## Ge13S34Se53 glass
ML-HSE06 results
remark: a learned potential made the glass
estimated bandgap without tail states: 2.60 eV

## V2In2Cu2Te6Au (space group Cm), (010) surface
ML-optB86b-vdW results
work function: 4.82 eV

## FeNa4O11Tl3 (space group C2/m)
ML-r2SCAN results
valence-band hole effective mass: 6.3 m_e

## AgInAl4Te8 (space group C2), (11-1) surface
ML-r2SCAN results
VBM depth below vacuum: 5.51 eV